ML-r2SCAN+rVV10 with HSE06 band edges gives a substitutional vanadium impurity at the Al site in K3AlAs2 [P-1, no. 2] (in the growth regime where the defect forms most readily) (remark: further charges may be stable) a defect formation energy ΔHD,q (q = +2, EF = EV) of -0.70 eV.

ML-r2SCAN with HSE06 band edges gives O vacancy in ZnBi2O4 [C2/m] (in the growth that favours it most) (remark: further charges may be stable) a defect formation energy ΔHD,q (q = +2, EF = EV) of -3.17 eV.

ML-r2SCAN with HSE06 band edges gives N on S's site in MgCdS2 [P-4m2] (in the growth that favours it most) (remark: further charges may be stable) a defect formation energy ΔHD,q (q = +2, EF = EV) of 2.51 eV.

ML-r2SCAN with HSE06 band edges predicts that a substitutional Mn impurity at the Zn site (MnZn) in tri-α-PbO2-type ZnTa2O6 (in the growth regime where the defect forms most readily) (remark: further charges may be stable) has a defect formation energy ΔHD,q (q = +2, EF = EV) of -4.95 eV.

ML-r2SCAN with HSE06 band edges gives a vacant Si site (VSi) in Rb5Nd4Si4O16F [I-4, no. 82] (in the growth regime where the defect forms most readily) (remark: further charges may be stable) a defect formation energy ΔHD,q (q = +2, EF = EV) of 0.78 eV.

ML-r2SCAN with HSE06 band edges gives a vacant Ni site (VNi) in Hf2Ni2InSb [I-42d, no. 122] (in the growth regime where the defect forms most readily) (remark: further charges may be stable) a defect formation energy ΔHD,q (q = +2, EF = EV) of 1.35 eV.

ML-r2SCAN with HSE06 band edges predicts that a Se self-interstitial (Se_i) in Mg5Se4S [R3m, no. 160] (in the growth regime where the defect forms most readily) (remark: further charges may be stable) has a defect formation energy ΔHD,q (q = +2, EF = EV) of 0.64 eV.

ML-r2SCAN with HSE06 band edges predicts that a H self-interstitial (H_i) in SeH2 [Pca21, no. 29] (in the growth regime where the defect forms most readily) (remark: further charges may be stable) has a defect formation energy ΔHD,q (q = +2, EF = EV) of -0.29 eV.

ML-r2SCAN with HSE06 band edges predicts that a S self-interstitial (S_i) in RbHfS2F [P-1, no. 2] (in the growth regime where the defect forms most readily) (remark: further charges may be stable) has a defect formation energy ΔHD,q (q = +2, EF = EV) of -0.05 eV.

ML-r2SCAN with HSE06 band edges gives antisite Pt on the Mg sublattice (PtMg) in Ba3MgPtO6 [R-3c, no. 167] (in the growth regime where the defect forms most readily) (remark: further charges may be stable) a defect formation energy ΔHD,q (q = +2, EF = EV) of -0.80 eV.

ML-r2SCAN+rVV10 with HSE06 band edges gives a Te self-interstitial (Te_i) in Mg4Te3Se [R3m, no. 160] (in the growth regime where the defect forms most readily) (remark: further charges may be stable) a defect formation energy ΔHD,q (q = +2, EF = EV) of 1.00 eV.

ML-r2SCAN+rVV10 with HSE06 band edges gives antisite Li on the Cu sublattice (LiCu) in LiCuIn2Te4 [Pc, no. 7] (in the growth regime where the defect forms most readily) (remark: further charges may be stable) a defect formation energy ΔHD,q (q = +2, EF = EV) of 0.96 eV.